Estimates, from a fitted model

ML-estimated formation enthalpy [eV/atom]
Pb0.95Ba0.05O (space group P4/nmm): -1.2
InO: -1.6
Nb2S7: -0.9
BaO6Sn3: -2.1
Nb0.762B1.6Si0.4: -0.63
ClHNiO: -1.1
CuPt3: -0.07
BO12Y7: -3.8
Na2Gd2B2TeO10: -2.7
Eu4S10Si3: -1.7
N6O: 0.54
I3Mg2N6O6V: -0.8
V0.25CuAs0.75H4O5.5: -1.2
GaH9Ho2: -0.37
Cl6LuNaRb2: -2.4
S3Tb: -1.6